Surrogate-model predictions

Os(0001) on MoB(110) (α-MoB structure) was studied in ML-predicted r2SCAN+rVV10 (remark: this method has passed no lab check, and failed one on pairs that react), where its work of interfacial separation per unit area equals 4.72 J/m^2.
Within ML-predicted r2SCAN+rVV10, a tetragonal FePt (100)/cubic YMg (111) junction is found to have an interface separation energy of 3.6 J/m^2.
Im-3m Ta(110) on P21/c Co2Al9(001) was studied in ML-predicted r2SCAN+rVV10, where its interface separation energy equals 4.2 J/m^2.
the interface between La (001) and InTaO4 (−111) was studied in ML-predicted r2SCAN+rVV10 (remark: this method failed a lab check: a work of adhesion's change between two substrates), where its work of interfacial separation per unit area equals 2.88 J/m^2.
Within ML-predicted r2SCAN+rVV10, a B1 TbTe (100)/cubic YH2 (111) junction is found to have an interface separation energy of 0.96 J/m^2.
Within ML-predicted r2SCAN+rVV10, a hexagonal NbAu2 (11-20)/cubic FeS2 (100) junction (remark: this method failed a lab check: work of separation) is found to have an interface separation energy of 1.99 J/m^2.
Within ML-predicted r2SCAN+rVV10, a tetragonal Na2HgO2 (001)/tetragonal SnO (001) junction is found to have an interface separation energy of 0.23 J/m^2.
Within ML-predicted r2SCAN+rVV10, an orthorhombic MoGe2 (001)/orthorhombic Sc2S3 (001) junction (remark: this method failed a lab check: work of separation) is found to have an interface separation energy of 1.13 J/m^2.
Within ML-predicted r2SCAN+rVV10, a hexagonal SrIn2P2 (0001)/B3 BeTe (111)B junction is found to have an interface separation energy of 0.88 J/m^2.
an orthorhombic SrSn (001)/α-Ti3AlC2 (0001) junction was studied in ML-predicted r2SCAN+rVV10, where its interface separation energy equals 2.04 J/m^2.
a body-centered cubic Na (100)/D0a Cu3Al (001) junction was studied in ML-predicted r2SCAN+rVV10, where its interface separation energy equals 1.34 J/m^2.
P-4m2 InGaAs2(001) [zincblende (100)] on P-4m2 Ga2AsP(100) [zincblende (110)] was studied in ML-predicted r2SCAN+rVV10, where its interface separation energy equals 0.91 J/m^2.
Within ML-predicted r2SCAN+rVV10, a monoclinic HfO2 (10-1)/trigonal CaMg2N2 (10-11) junction is found to have an interface separation energy of 1.7 J/m^2.
Within ML-predicted r2SCAN+rVV10, a cubic CoGa (110)/cubic LuMg (100) junction is found to have an interface separation energy of 3.2 J/m^2.
an orthorhombic YGe3 (001)/H-phase Ti2AlN (0001) junction was studied in ML-predicted r2SCAN+rVV10, where its interface separation energy equals 3.59 J/m^2.
Pnma NiGe(101) on P-3m1 La2O2Se(0001) was studied in ML-predicted r2SCAN+rVV10 (remark: this method failed a lab check: work of separation), where its interface separation energy equals 1.03 J/m^2.